Properties predicted by machine learning (not simulated directly).

## Fe4PdPtAu2 [P1], Au and Pd on each other's sites, charge: 0
ML-r2SCAN results
swap energy ΔE_swap for two nearby atoms: -0.07 eV

## BaGeO4Pb [P212121], Pb–Ge exchange defect, charge: 0
ML-r2SCAN results
swap energy ΔE_swap for two nearby atoms: 2.80 eV

## BiIn4O12Sc3 [Ccc2], In–Sc exchange defect, charge: 0
ML-r2SCAN results
swap energy ΔE_swap for two nearby atoms: -0.13 eV

## Bi4Nb2S11 [P-1], Bi and Nb on each other's sites, charge: 0
ML-r2SCAN results
swap energy ΔE_swap for two nearby atoms: 1.34 eV

## La2Rh3Si5 [Ibam], Rh–Si exchange defect, charge: 0
ML-r2SCAN results
swap energy ΔE_swap for two nearby atoms: 1.00 eV

## Ag8Au2Br30Te5 [P-1], Br–Ag exchange defect, charge: 0
ML-r2SCAN results
swap energy ΔE_swap for two nearby atoms: 1.54 eV

## Bi2GeS4 [R-3m], Bi and Ge on each other's sites, charge: 0
ML-r2SCAN+rVV10 results
swap energy ΔE_swap for two nearby atoms: -0.06 eV

## BiGaHK [P3m1], Bi–Ga exchange defect, charge: 0
ML-r2SCAN results
swap energy ΔE_swap for two nearby atoms: 1.92 eV